Machine-learning estimates, not calculations

compound  method  remark  work per unit area to separate the interface into two free surfaces [J/m^2]
SrTiO3(110)/AgScO2(01-12) stack  ML-estimated r2SCAN+rVV10  -  1.3
InGaO3(10-10)/MoSe2(0001) stack  ML-estimated r2SCAN+rVV10  -  0.38
ScPt3(110)/ZrTe3(10-1) stack  ML-estimated r2SCAN+rVV10  -  2.51
ScRh3(110)/PbTi3O7(100) stack  ML-estimated r2SCAN+rVV10  this method failed a lab check: work of separation  2.07
monoclinic MoO2(100)/ScNiBi(110) stack  ML-estimated r2SCAN+rVV10  this method failed a lab check: work of separation  1.6
CuGaSe2(101)/KNO3(11-20) stack  ML-estimated r2SCAN+rVV10  -  0.35
Nb3Te(111)/Ta4AlC3(0001) stack  ML-estimated r2SCAN+rVV10  -  3.81
Li2S(111)/Ba3Nb2O8(0001) stack  ML-estimated r2SCAN+rVV10  -  0.67
Pt2B(0001)/Ti5Si3(10-10) stack  ML-estimated r2SCAN+rVV10  -  5.04
Pnnm CuSe2(010) on I41/amd Mo2N(001)  ML-estimated r2SCAN+rVV10  -  2.23
SrMg2As2(10-11)/InGaZnO4(11-20) stack  ML-estimated r2SCAN+rVV10  -  1.23
ZrS(001)/CaWO4(001) stack  ML-estimated r2SCAN+rVV10  this method failed a lab check: work of separation  1.22